Machine-learning estimates, not calculations

Task: estimate the surrogate r2SCAN+rVV10 result for palladium(111) [Fm-3m] on an iron(100) [Im-3m] substrate.
Answer: ideal work of separation (W_sep) 4.05 J/m^2

Task: estimate the surrogate r2SCAN+rVV10 result for Cu(001) on LaPO4(001) (monazite structure) (remark: this method failed a lab check: a work of adhesion's change between two substrates).
Answer: separation work 0.79 J/m^2

Q: What does surrogate r2SCAN+rVV10 give for Fm-3m Cu(100) on P-3m1 Ta2C(01-11)?
A: The ideal work of separation (W_sep) is 3.46 J/m^2.

Task: estimate the surrogate r2SCAN+rVV10 result for rhodium silicide (100) [P2₁3] on a NaTlO₂(10-14) [R-3m] substrate (remark: this method failed a lab check: work of separation).
Answer: ideal work of separation (W_sep) 1.92 J/m^2

Q: What does surrogate r2SCAN+rVV10 give for titanium nitride (100) [Fm-3m] on a digallium pentatelluride (121) [I4/m] substrate (remark: this method failed a lab check: work of separation)?
A: The ideal work of separation (W_sep) is 0.9 J/m^2.

Task: estimate the surrogate r2SCAN+rVV10 result for indium bismuthide (001) [P4/nmm] on an indium oxide (100) [Ia-3] substrate (remark: this method failed a lab check: work of separation).
Answer: ideal work of separation (W_sep) 0.97 J/m^2

Q: What does surrogate r2SCAN+rVV10 give for neodymium monoselenide (100) [Fm-3m] on a gallium(II) sulfide (0001) [P6₃/mmc] substrate (remark: this method failed a lab check: work of separation)?
A: The ideal work of separation (W_sep) is 0.58 J/m^2.

Q: What does surrogate r2SCAN+rVV10 give for tantalum nitride (11-20) [P-6m2] on a zirconia(001) [P4₂/nmc] substrate (remark: this method failed a lab check: work of separation)?
A: The ideal work of separation (W_sep) is 2.16 J/m^2.

Task: estimate the surrogate r2SCAN+rVV10 result for LaMg₂(100) [Fd-3m] on a TiRe(100) [Pm-3m] substrate.
Answer: ideal work of separation (W_sep) 3.58 J/m^2

Task: estimate the surrogate r2SCAN+rVV10 result for Hf₂Ge(112) [I4/mcm] on an Y₂BiO₂(001) [I4/mmm] substrate.
Answer: ideal work of separation (W_sep) 2.41 J/m^2

Task: estimate the surrogate r2SCAN+rVV10 result for dititanium carbide (100) [Fd-3m] on an indium phosphide (110) [F-43m] substrate (remark: this method failed a lab check: work of separation).
Answer: ideal work of separation (W_sep) 2.3 J/m^2

Task: estimate the surrogate r2SCAN+rVV10 result for Zr₅Te₄(100) [I4/m] on a lanthanum tantalate (001) [P2₁/c] substrate (remark: this method failed a lab check: work of separation).
Answer: ideal work of separation (W_sep) 0.5 J/m^2

Task: estimate the surrogate r2SCAN+rVV10 result for P42/mnm IrO2(110) on Pnnm PtGe2(110).
Answer: ideal work of separation (W_sep) 1.84 J/m^2

Task: estimate the surrogate r2SCAN+rVV10 result for zirconium digermanide (010) [Cmcm] on a Cu₆Sn₅(001) [C2/c] substrate.
Answer: ideal work of separation (W_sep) 2.24 J/m^2

Task: estimate the surrogate r2SCAN+rVV10 result for Fm-3m Co(111) on P-3m1 Mg3Sb2(10-11) (remark: this method failed a lab check: work of separation).
Answer: ideal work of separation (W_sep) 1.67 J/m^2

Task: estimate the surrogate r2SCAN+rVV10 result for P63/mmc NiAs(10-10) on Fm-3m SrF2(111) (remark: this method failed a lab check: work of separation).
Answer: ideal work of separation (W_sep) 0.23 J/m^2